Estimated by a model fitted to DFT

GaP, phosphorus self-interstitial neighboring an oxygen substitutional on phosphorus | surrogate HSE | E$_{b}$ ((O$_{\mathrm{P}}$–P$_{\mathrm{i}}$)$^{+2}$ formed from O$_{\mathrm{P}}^{+1}$ + P$_{\mathrm{i}}^{+1}$, > 0 is attractive) 0.52 eV
GaN, tantalum substitutional on gallium neighboring a lithium substitutional on gallium | ML-HSE | E$_{b}$ (Fermi level at the valence band maximum, > 0 is attractive) 0.76 eV